Estimates for ideal, clean interfaces

CaGeN₂(110) grown on RbO(011) | surrogate r²SCAN+rVV10 | separation work 0.47 J/m²
Cr₃C₂(001) grown on V₃Sn(100) | surrogate r²SCAN+rVV10 | separation work 4.61 J/m²